Machine-learning estimates, not calculations

With surrogate DFT-HSE06, we obtain for a Te_Se-Li_Zn pair in zinc-blende ZnSe in #216 a binding energy (positive if they attract) (Fermi level at the conduction band's bottom) of 0.13 eV.
Calculations on a Re_Al-Cl_N pair in 2H-aluminum nitride with surrogate DFT-HSE06 yield a binding energy (positive if they attract) (Cl_N(+2) + Re_Al(+1) → Cl_N–Re_Al(+3)) of -1 eV.